1. P6_3/mmc K3Bi(10-10) grown on R-3c TeO3(01-12): ML-r²SCAN+rVV10 with HSE06 band edges valence offset (film less substrate) 2.8 eV
2. Cmc2_1 Si2N2O(110) grown on Fd-3m CoAl2O4(111): ML-r²SCAN+rVV10 with HSE06 band edges valence offset (film less substrate) -0.7 eV
3. Pm-3m SrTiO3(100) grown on F-43m BN(110): ML-r²SCAN+rVV10 with HSE06 band edges valence offset (film less substrate) -0.7 eV
4. Fddd BaAu2P4(001) on Pnma GdAlO3(100): ML-r²SCAN+rVV10 with HSE06 band edges (remark: 4f levels left out) valence offset (film less substrate) 3.4 eV
5. P3_121 GaAsO4(0001) grown on P31c Si3N4(10-10), fit 2: ML-r²SCAN+rVV10 with HSE06 band edges valence offset (film less substrate) -2.4 eV
6. I4/mmm Bi2O2Se(101) grown on P4_2/mnm MgF2(101): ML-r²SCAN+rVV10 with HSE06 band edges valence offset (film less substrate) 5.5 eV
7. Pnma YF3(101) grown on Pnma YCuS2(100): ML-r²SCAN+rVV10 with HSE06 band edges valence offset (film less substrate) -5.5 eV
8. Fm-3m RbCl(110) grown on P-3m1 Tm2O2S(0001), fit 2: ML-r²SCAN+rVV10 with HSE06 band edges (remark: 4f levels left out) valence offset (film less substrate) -2.1 eV
9. I4/mmm Ca2ZnN2(001) on Pnma YCuS2(001), fit 2: ML-r²SCAN+rVV10 with HSE06 band edges valence offset (film less substrate) 1.7 eV
10. Cmc2_1 Cs2S3(110) grown on Fm-3m K2O(111): ML-r²SCAN+rVV10 with HSE06 band edges valence offset (film less substrate) -0.7 eV
11. P-3m1 CaI2(0001) grown on P-43m Cu3VSe4(110): ML-r²SCAN+rVV10 with HSE06 band edges valence offset (film less substrate) -2.4 eV
12. Pnma GeS(100) grown on Fm-3m Na2S(110): ML-r²SCAN+rVV10 with HSE06 band edges valence offset (film less substrate) 1.4 eV
13. Cmcm BaZnOS(010) on R-3c Ga2O3(0001): ML-r²SCAN+rVV10 with HSE06 band edges valence offset (film less substrate) 1.2 eV
14. P-4m2 InGaSb2(001) [zincblende (100)] on I4/mmm Ca4P2O(001): ML-r²SCAN+rVV10 with HSE06 band edges valence offset (film less substrate) 1.3 eV
15. Pnma MoO3(100) grown on C2/c CaAl4O7(100): ML-r²SCAN+rVV10 with HSE06 band edges valence offset (film less substrate) -2.0 eV
16. P6_3/mmc WSe2(0001) grown on Pm-3m LaAlO3(100), fit 2: ML-r²SCAN+rVV10 with HSE06 band edges valence offset (film less substrate) 1.4 eV
17. F-43m SiC(110) on C2/c Li3TaO4(001): ML-r²SCAN+rVV10 with HSE06 band edges valence offset (film less substrate) 2.7 eV
18. Fd-3m Mg2GeO4(111) grown on P4/nmm SrZrN2(001): ML-r²SCAN+rVV10 with HSE06 band edges valence offset (film less substrate) -3.0 eV
19. R-3m BaTiF6(11-20) grown on P4/nmm SrTiN2(001): ML-r²SCAN+rVV10 with HSE06 band edges valence offset (film less substrate) -5.9 eV
20. P4_2/ncm AuI(001) grown on Pnma CaTiO3(001): ML-r²SCAN+rVV10 with HSE06 band edges valence offset (film less substrate) 1.9 eV
21. Fm-3m CaF2(111) grown on P-3m1 SrMg2Bi2(0001): ML-r²SCAN+rVV10 with HSE06 band edges valence offset (film less substrate) -7.1 eV
22. Fm-3m NaF(100) grown on Pnma LaBO3(101): ML-r²SCAN+rVV10 with HSE06 band edges valence offset (film less substrate) -2.2 eV
23. Pbca ZnAs(100) grown on F-43m ZnSe(110): ML-r²SCAN+rVV10 with HSE06 band edges valence offset (film less substrate) 1.1 eV
24. F-43m CuI(110) grown on I4_1/amd ScVO4(100): ML-r²SCAN+rVV10 with HSE06 band edges valence offset (film less substrate) 3.3 eV